Machine-learning estimates, not calculations

Task: estimate the ML-r2SCAN+rVV10 result for a Ti3InN (100) [Pm-3m]/PbS (100) [Fm-3m] stack (remark: this method failed a lab check: work of separation).
Answer: work of interfacial separation 2.3 J m⁻²

Q: What does ML-r2SCAN+rVV10 give for a TaB2 (10-11) [P6/mmm]/YPt3 (100) [Pm-3m] stack?
A: The work of interfacial separation is 3.8 J m⁻².

Q: What does ML-r2SCAN+rVV10 give for Ti(0001) on BaO(110) (rock salt structure) (remark: this method failed a lab check: a work of adhesion's change between two substrates)?
A: The work of separation (WoS) is 2.1 J m⁻².

Q: What does ML-r2SCAN+rVV10 give for a Ru (10-10) [P63/mmc]/Pd4Se (100) [P-421c] stack?
A: The work of interfacial separation is 4.2 J m⁻².

Q: What does ML-r2SCAN+rVV10 give for a ZrRh3 (100) [Pm-3m]/AuBr (001) [P42/ncm] stack (remark: this method failed a lab check: work of separation)?
A: The work of interfacial separation is 1.4 J m⁻².

Q: What does ML-r2SCAN+rVV10 give for a TaB2 (10-11) [P6/mmm]/K3AuO (100) [Pm-3m] stack (remark: this method failed a lab check: work of separation)?
A: The work of interfacial separation is 0.8 J m⁻².

Q: What does ML-r2SCAN+rVV10 give for I4/mmm Sr3Ti2O7(001) on F-43m GaP(110)?
A: The work of interfacial separation is 0.6 J m⁻².

Q: What does ML-r2SCAN+rVV10 give for a CaF2 (111) [Fm-3m]/RbHoS2 (0001) [R-3m] stack?
A: The work of interfacial separation is 0.2 J m⁻².

Q: What does ML-r2SCAN+rVV10 give for an Al (110) [Fm-3m]/LiZnP (110) [F-43m] stack (remark: this method failed a lab check: work of separation)?
A: The work of interfacial separation is 1.1 J m⁻².

Q: What does ML-r2SCAN+rVV10 give for a Zr (10-10) [P63/mmc]/HfN (100) [Fm-3m] stack?
A: The work of interfacial separation is 3 J m⁻².

Q: What does ML-r2SCAN+rVV10 give for a Ti5Te4 (100) [I4/m]/AlGa3N4 (010) [Cm] [wurtzite (11-20)] stack (remark: this method failed a lab check: work of separation)?
A: The work of interfacial separation is 0.5 J m⁻².

Task: estimate the ML-r2SCAN+rVV10 result for a Zn (0001) [P63/mmc]/InGaO3 (0001) [P63/mmc] stack (remark: this method failed a lab check: work of separation).
Answer: work of interfacial separation 0.9 J m⁻²

Task: estimate the ML-r2SCAN+rVV10 result for a CaCd2As2 (10-11) [P-3m1]/BP (110) [F-43m] stack.
Answer: work of interfacial separation 0.7 J m⁻²

Q: What does ML-r2SCAN+rVV10 give for a NiSi2 (111) [Fm-3m]/Ag2ZnSiS4 (010) [Pc] stack (remark: this method failed a lab check: work of separation)?
A: The work of interfacial separation is 1 J m⁻².

Q: What does ML-r2SCAN+rVV10 give for Pm-3n Nb3Sn(100) on C2/m NbSb2(20-1)?
A: The work of interfacial separation is 2.6 J m⁻².

Q: What does ML-r2SCAN+rVV10 give for a Ni3C (10-14) [R-3c]/Ca4Bi2O (001) [I4/mmm] stack (remark: this method failed a lab check: work of separation)?
A: The work of interfacial separation is 1.9 J m⁻².

Task: estimate the ML-r2SCAN+rVV10 result for a HfSiS (001) [P4/nmm]/BaNbO3 (100) [Pm-3m] stack.
Answer: work of interfacial separation 1.2 J m⁻²

Task: estimate the ML-r2SCAN+rVV10 result for YB-ended YB2 (11−21) (aluminium diboride type) covered by Pd (111) (remark: this method has passed no lab check, and failed one on pairs that react).
Answer: work of separation (WoS) 4.1 J m⁻²

Q: What does ML-r2SCAN+rVV10 give for a Ni (100) [Fm-3m]/Co (0001) [P63/mmc] stack?
A: The work of interfacial separation is 4.3 J m⁻².

Q: What does ML-r2SCAN+rVV10 give for a Mo3Te4 (10-11) [R-3]/Ti5Si3 (10-10) [P63/mcm] stack?
A: The work of interfacial separation is 2.2 J m⁻².

Task: estimate the ML-r2SCAN+rVV10 result for Al3Sc(111) on TiO2(110) (rutile structure) (remark: this method failed a lab check: a work of adhesion's change between two substrates).
Answer: work of separation (WoS) 1.8 J m⁻²

Q: What does ML-r2SCAN+rVV10 give for a TiSi2 (021) [Cmcm]/V8N (100) [P42/mnm] stack?
A: The work of interfacial separation is 4.6 J m⁻².

Q: What does ML-r2SCAN+rVV10 give for a Ti2GaC (0001) [P63/mmc]/CoSn (0001) [P6/mmm] stack?
A: The work of interfacial separation is 4.9 J m⁻².

Q: What does ML-r2SCAN+rVV10 give for a ScB12 (111) [Fm-3m]/Be (0001) [P63/mmc] stack?
A: The work of interfacial separation is 4.4 J m⁻².

Task: estimate the ML-r2SCAN+rVV10 result for a VB (010) [Cmcm]/Ba3P4 (010) [Fdd2] stack (remark: this method failed a lab check: work of separation).
Answer: work of interfacial separation 2.6 J m⁻²

Task: estimate the ML-r2SCAN+rVV10 result for a Co2AlSi2 (0001) [P-3m1]/BP (111)B [F-43m] stack (remark: this method failed a lab check: work of separation).
Answer: work of interfacial separation 2.7 J m⁻²

Q: What does ML-r2SCAN+rVV10 give for a LaRh2 (111) [Fd-3m]/HfC (100) [Fm-3m] stack?
A: The work of interfacial separation is 2.3 J m⁻².

Q: What does ML-r2SCAN+rVV10 give for a LaB6 (111) [Pm-3m]/YH2 (111) [Fm-3m] stack?
A: The work of interfacial separation is 1.5 J m⁻².

Q: What does ML-r2SCAN+rVV10 give for a Ta5Si3 (110) [I4/mcm]/W5Si3 (110) [I4/mcm] stack?
A: The work of interfacial separation is 5.7 J m⁻².

Task: estimate the ML-r2SCAN+rVV10 result for I-42d MgGeAs2(001) on C2/c Li3TaO4(001).
Answer: work of interfacial separation 0.7 J m⁻²

Task: estimate the ML-r2SCAN+rVV10 result for a MgSiAs2 (101) [I-42d]/PtGeSe (010) [Pca21] stack.
Answer: work of interfacial separation 0.8 J m⁻²

Q: What does ML-r2SCAN+rVV10 give for a HfSe3 (10-1) [P21/m]/AlGa3N4 (010) [Cm] [wurtzite (11-20)] stack?
A: The work of interfacial separation is 0.5 J m⁻².